Estimates, from a fitted model

Columns: ML-estimated Debye temperature [kelvins]; ML-estimated total thermal conductivity [W/(m K)]; ML-estimated volume per atom [Å³]
Ti(WO4)2: 336, 3.70, 16.56
Er2Ni3Sn5: 265, 18.3, 20.0
NaPr3Os6: 194, 7.1, 19.56
YbPtAl2: 262, 21.4, 18.30
Mn2Sb0.86Ge0.14 (space group P4/nmm): 257, 3.05, 17.20
Bi0.76Sb0.24: 132, 7.1, 34.4
Pr3AlRu2O10: 450, 2.35, 12.19
CeCu3Ru4O12: 475, 5.2, 10.40
InCa2Bi2Se2C4: 216, 1.65, 21.5
LaCd2As4: 241, 1.28, 24.2
Sr2TeO: 210, 2.88, 26.7
Ta0.33Nb0.67: 259, 40.5, 18.10
Sr6Li5Ge2Ir: 209, 0.83, 30.0
BaTlSi3: 287, 18.9, 23.9
Zr2PPt: 305, 9.7, 17.75
Li2SiPt3 (space group P4332): 257, 27.0, 13.74